Estimates for ideal, clean interfaces

We ran ML-r2SCAN+rVV10 on P6₃/mmc Zn (0001)/P6₃/mcm Ti₅Si₃ (101̄1) and found that its work of separation is 2.78 J/m².
When Pm3̄m ScPt (110)/Cmcm SrSn (010) is calculated with ML-r2SCAN+rVV10, the work of separation is 1.44 J/m².
When Pm-3m HoHg(100) on P-31c Ti3O(0001) is calculated with ML-r2SCAN+rVV10, the work of separation is 3.29 J/m².
When P63mc GaN(10-10) on P21/c Mg3P2O8(011) is calculated with ML-r2SCAN+rVV10, the work of separation is 0.95 J/m².
When R3̄m Bi (0001)/R3̄m TlBiS₂ (101̄1) is calculated with ML-r2SCAN+rVV10 (remark: this method failed a lab check: work of separation), the work of separation is 0.36 J/m².
We ran ML-r2SCAN+rVV10 on In(101) on LaPO4(010) (monazite structure) (remark: this method failed a lab check: a work of adhesion's change between two substrates) and found that its work of separation is 0.39 J/m².
We ran ML-r2SCAN+rVV10 on F4̄3m NiMnSb (111)/P6₃/m Ti₃Se₄ (101̄0) and found that its work of separation is 1.69 J/m².
We ran ML-r2SCAN+rVV10 on Cmcm V2B3(010) on P-3m1 La2O3(01-11) (remark: this method failed a lab check: work of separation) and found that its work of separation is 1.5 J/m².
We ran ML-r2SCAN+rVV10 on P3̄m1 Mg₃Sb₂ (0001)/F4̄3m ZnS (111)A and found that its work of separation is 1.02 J/m².
We ran ML-r2SCAN+rVV10 on P6̄m2 MoC (101̄0)/R3̄ Zn₂SiO₄ (112̄0) (remark: this method failed a lab check: work of separation) and found that its work of separation is 1.45 J/m².
We ran ML-r2SCAN+rVV10 on F4̄3m CdS (111)A/P6₃/mmc WS₂ (0001) and found that its work of separation is 0.33 J/m².
When P4₂/mnm RuO₂ (100)/Cmcm ZrSi₂ (001) is calculated with ML-r2SCAN+rVV10, the work of separation is 3.65 J/m².